Q: What does ML-r2SCAN+rVV10 give for La₃BSe₇ (#2)?
A: The CBM effective mass is 0.9 m0.

Task: estimate the ML-r2SCAN+rVV10 result for RbLiBaCl4 (P21/m).
Answer: CBM effective mass 0.6 m0

Q: What does ML-r2SCAN+rVV10 give for Cs6O2Se (P31m)?
A: The CBM effective mass is 0.4 m0.

Task: estimate the ML-r2SCAN+U result for NiFeSO4 (Cc).
Answer: CBM effective mass 9 m0

Q: What does ML-r2SCAN+rVV10 give for C₇H₇BF₃KO (#29)?
A: The CBM effective mass is 4 m0.

Q: What does ML-r2SCAN meta-GGA give for NaYS₂ (#166)?
A: The CBM effective mass is 0.6 m0.

Task: estimate the ML-r2SCAN+U+rVV10 result for FrNaCoBr₄ (#11).
Answer: CBM effective mass 30 m0

Task: estimate the ML-r2SCAN+U result for K₂ZnMnF₆ (#225).
Answer: CBM effective mass 0.5 m0